Properties predicted by machine learning for known or invented materials (not calculations):

Compound & Symmetry & Case & Theory & Result \\
\hline
V6CrNi & Cmmm & - & ML-r²SCAN & best-axis ρλ 8.7 ×10⁻¹⁶ Ω m² \\
KZrPS$_5$ & #12 & - & ML-r2SCAN+rVV10 & F$_{vib}$(298 K) -4 meV atom⁻¹ \\
CoCu$_5$Te$_7$SeS$_2$ & #127 & - & ML-r²SCAN & Debye velocity 2.00 km/s \\
ordered TaRu$_2$Sn$_{0.5}$Ge$_{0.5}$ & #164 & - & ML-r²SCAN & −ε′/ε″ (633 nm) 0.03 \\
Sc$_3$IrO$_6$ & #148 & point defect F$_{\mathrm{i}}$ & ML-r2SCAN, against HSE06's band edges & deepest defect level measured from the nearest band edge 0.95 eV \\
Ba5MnO6 & C2/m & - & ML-r2SCAN+U & magnetic polarization J 0.012 T \\
film of tetragonal MoO$_2$(100) on Nb$_5$Te$_4$(110) & - & - & ML-r2SCAN+rVV10 & work function of MoO$_2$ minus that of Nb$_5$Te$_4$ 2.22 eV \\
Sr6Sc2In14Ga3Au9 & I-4m2 & - & ML-r²SCAN & solar absorptance α$_s$ (opaque) 37.1 % \\
RuTa$_2$B$_6$ & #191 & - & ML-r²SCAN & d(log moment)/d(log volume) 4.40 \\
Ca2BiTcO6 & Fm-3m & - & ML-r2SCAN+U & absorption cross section per unit volume of a small sphere in water from 400 to 700 nm 5.01 μm²/μm³ \\
Al$_{11}$Co$_3$Au$_6$ & #99 & - & ML-r²SCAN & Fermi-level density of states 0.275 per eV per atom \\
BaPtCuGe & #160 & - & ML-r²SCAN & absorption cross section per unit volume of a small sphere in water from 400 to 700 nm 28.8 μm²/μm³ \\